Surrogate-model predictions

estimated HSE06 predicts that the V_Ga defect adjacent to S substituting for N in wurtzite GaN [P63mc] has an association energy for S_N(+1) + v_Ga(0) → S_N–v_Ga(+1) of 1.83 eV.
ML-predicted r2SCAN predicts that interstitially diffusing Bi in the +3 charge state in Ga2O3 [C2/m] (β-phase) has a diffusion barrier of 1.29 eV.
ML-predicted HSE06 predicts that the W-on-Ga substitution in the first coordination shell of substitutional Sn on the Ga site in zinc-blende GaAs [F-43m] (remark: shallow levels aren't counted) has a ε(+3/+2) − E_V of 0.09 eV.
estimated HSE06 gives the first-neighbour pair formed by Ga at a site normally held by Hf and the La_Hf substitutional defect in HfSiO4 [I41/amd] (remark: shallow levels aren't counted) a ε(+1/0) − E_V of 0.24 eV.
ML-estimated HSE06 predicts that a nearest-neighbor pair of a Si_N substitution and a silicon atom occupying an aluminum site in wurtzite AlN [P63mc] has a binding energy for E_F pinned at the valence band's top of -1.09 eV.
ML-estimated HSE06 gives substitutional Ta on the Hf sublattice next to a Ni atom at an interstitial site in m-HfO2 (remark: shallow levels aren't counted) a thermodynamic charge transition level (+3/+2) from the valence band of 2.02 eV.
estimated HSE06 predicts that Pt replacing a Si atom next to a V_Si vacancy in 3C-SiC has a stabilization energy of the pair in Pt_Si(-1) + v_Si(0) → Pt_Si–v_Si(-1) of 1.01 eV.
ML-estimated HSE06 predicts that a C atom at an interstitial site next to a Fe_i interstitial in rock-salt MgO (remark: shallow levels aren't counted) has a transition level above valence band (+2/+1) of 3.02 eV.
ML-HSE06 gives the Mg_In substitutional defect in the first coordination shell of the Na-on-In substitution in zinc-blende InP a binding energy at E_F = the valence band's top of 0.36 eV.
ML-estimated HSE06 predicts that diffusing I interstitials with charge -1 in bixbyite In2O3 has an energy barrier for diffusion (excluding formation) of 1.63 eV.
ML-predicted HSE06 predicts that Li on Hf's site next to S on O's site in HfZrO4 [Pc] (an ordered alloy) has a binding energy in the neutral charge state of 4.42 eV.
ML-predicted HSE06 predicts that Ga on S's site next to interstitial N in molybdenite (MoS2) [P63/mmc] (remark: shallow levels aren't counted) has a ε(0/-1) above the valence band maximum of 1.4 eV.
ML-estimated r2SCAN gives the -3 state of vacancy-assisted La on Al sites (with V_Al) in AlAs (zinc-blende) a hopping barrier for long-range diffusion of 2.35 eV.
ML-predicted HSE06 predicts that Ti on Si's site next to Ti on Si's site in β-Si3N4 has a neutral binding energy of 0.09 eV.
ML-predicted HSE06 predicts that a single Na interstitial and the P-on-Si substitution side by side in alpha-quartz SiO2 (remark: shallow levels aren't counted) has a depth of the +2/0 level below the CBM of 3.39 eV.
ML-predicted HSE06 predicts that one F atom in an interstitial position immediately neighbouring B on the N sublattice in bulk hexagonal BN has a binding energy of the +3 complex of 2.81 eV.
estimated HSE06 predicts that the As_Zn-La_Ga pair in crystalline InGaZnO4, with Ga and Zn ordered in rows has a complex binding energy with E_F at the valence band's top of -0.11 eV.
estimated HSE06 predicts that Ti in place of one B atom next to an As atom at an interstitial site in zinc-blende BAs has a binding energy when E_F lies at the conduction band's bottom of 0.82 eV.
surrogate HSE06 gives the 1NN complex of Sc on the W sublattice with Ga occupying one S site in 2H-WS2 [P63/mmc] a Fermi-level-dependent binding energy at the conduction band's bottom of -0.84 eV.
ML-estimated HSE06 predicts that a Te_O substitution beside F at an O site in rutile GeO2 [P42/mnm] (remark: shallow levels aren't counted) has a thermodynamic +5/+3 level above the valence band of 0.22 eV.
estimated r2SCAN gives the interstitial Ti atom, q = +1 in zinc-blende CdTe a hopping barrier for long-range diffusion of 1 eV.
ML-HSE06 predicts that diffusing Sb interstitials in charge state +3 in zinc-blende ZnS has a migration barrier of 1.3 eV.
ML-estimated HSE06 predicts that the Al_Ti-Ga_O pair in antiferrodistortive SrTiO3 (remark: shallow levels aren't counted) has a E(+5/+4) − E_VBM of 0.3 eV.
surrogate HSE06 predicts that the Re_Sn-Zn_Sn pair in tetragonal rutile SnO2 has a complex binding energy for total charge 0 of 2.1 eV.
ML-estimated HSE06 gives substitutional N paired with an interstitial vanadium atom in diamond cubic Si [Fd$\bar{3}$m] a binding energy ($\mathrm{N_{Si}}$ (q = 0) + $\mathrm{vanadium_{i}}$ (q = +1) -> ($\mathrm{N_{Si}}$-$\mathrm{vanadium_{i}}$) (q = +1), energy cost of separating the pair) of 1.89 eV.
estimated HSE06 gives Cl on O's site next to a vacancy of Be in wurtzite BeO (remark: shallow levels aren't counted) a transition level above valence band (+1/0) of 1.93 eV.
estimated HSE06 gives Ga occupying one Zr site with In occupying one Zr site as its nearest neighbour in monoclinic ZrO2 (remark: shallow levels aren't counted) a transition level for 0/-2 relative to the VBM of 1.38 eV.
surrogate HSE06 gives a missing Y atom beside La on the Y site in bixbyite Y2O3 a binding energy (positive if they attract) (La_Y(0) + v_Y(+1) → La_Y–v_Y(+1)) of 0.47 eV.
ML-predicted HSE06 predicts that the C_O-Mo_Sc complex in C-type Sc2O3 has a neutral-state association energy of 3.04 eV.
surrogate HSE06 predicts that one As atom in place of a host Ga atom in the first coordination shell of the S-on-P substitution in 3C-GaP has a binding energy (positive if they attract) (As_Ga(+1) + S_P(+1) → As_Ga–S_P(+2)) of -0.39 eV.
surrogate HSE06 gives a complex of substitutional hafnium on the zinc sublattice and an extra, interstitial beryllium atom in wurtzite ZnO a Fermi-level-dependent binding energy at the valence band's top of -1.79 eV.
ML-HSE06 gives interstitial K paired with interstitial N at nearest-neighbour distance in hexagonal La2O3 (remark: shallow levels aren't counted) a 0/-2 level relative to the VBM of 5.19 eV.